Rough figures, taken from calculations and perturbed at random.

Result for substitutional Te on the As site at the In₀.₅Al₀.₅As/In₀.₅Ga₀.₅As(001) interface (1.44×10¹⁴ cm⁻²), approximate HSE06 level, interface segregation energy with respect to a bulk-like site in In₀.₅Ga₀.₅As: about 0.07 eV.
For reference, the approximate r2SCAN interface segregation energy with respect to a bulk-like site in GaAs for B in place of Ga or In at the interface of In0.25Ga0.75As on GaAs(001) (0.78×10¹⁴ per cm²) is about -0.03 eV.
Property: segregation energy from bulk Ge; system: Tl_Ge at the GaAs/Ge(001) heterointerface (1.55×10¹⁴ cm⁻²); approximate r2SCAN value: -0.56 eV.
For C in place of N at the interface of Al0.25Ga0.75N on GaN(0001) (2.85×10¹⁴ per cm²), we find the approximate r2SCAN interface segregation energy with respect to a bulk-like site in GaN to be about 0.00 eV.
The approximate r2SCAN data give the interface segregation energy with respect to a bulk-like site in GaAs for Sc_Ga or Sc_In at the In₀.₂₅Ga₀.₇₅As/GaAs(001) interface (1.56×10¹⁴ cm⁻²) as -0.37 eV.
In this work, the interface segregation energy with respect to a bulk-like site in In₀.₂₅Ga₀.₇₅As for Sn_Ga or Sn_In at the In₀.₂₅Ga₀.₇₅As/GaAs(001) interface (1.56×10¹⁴ cm⁻²) at the approximate HSE06 level is 0.06 eV.
The value we adopt for the approximate r2SCAN interface segregation energy with respect to a bulk-like site in GaN of B_Ga or B_In at the In₀.₂₅Ga₀.₇₅N/GaN(0001) interface (0.71×10¹⁴ cm⁻²) is about -0.37 eV.
For the segregation energy from bulk Ge for the Ge/Si(110) heterostructure with an interfacial Ge or Si atom replaced by S (1.59×10¹⁴ cm⁻²), the approximate HSE06 value is about 0.03 eV.
With the approximate r2SCAN functional, the interface segregation energy with respect to a bulk-like site in Si₀.₂₅Ge₀.₇₅ for H as an interstitial at the interface of Ge on Si0.25Ge0.75(001) (1.59×10¹⁴ per cm²) (remark: the alloy is an ordered stand-in) works out to 0.1 eV.
